Surrogate-model predictions

With ML-estimated HSE, we obtain for K in an interstitial position next to F in an interstitial position in monoclinic HfO₂ a binding energy Eb for neutral pair from neutral constituents (isolated defects minus complex) of 4.96 eV. Calculations on K in an interstitial position next to Br replacing As in AlAs with ML-estimated HSE yield a binding energy Eb for (Br(As)–Kᵢ)[−] from Br(As)[0] + Kᵢ[+] + 2 e⁻ (isolated defects minus complex) of 0.34 eV.